Output of a DFT surrogate for materials that may not exist (not calculations):

| crystal | symmetry | theory | estimated energy gap [eV] |
|---|---|---|---|
| MgCo6Sn3As8 | I-42m | ML-DFT-r2SCAN | 0.0 |